Crystal  Space group  Theory  Result
KSrCrO<sub>4</sub>  Pnma  ML-r2SCAN+U  formation energy -2.45 eV per atom
Sc<sub>5</sub>Zr<sub>3</sub>N<sub>8</sub>  R-3m  ML-r2SCAN  bulk modulus 235 GPa
As2TeSe2  C2/m  ML-r2SCAN+rVV10  static dielectric constant 75
(221) ordered Cs<sub>0.5</sub>Rb<sub>0.5</sub>BiO<sub>3</sub> surface  Pm-3m  ML-r2SCAN  work function 5.13 eV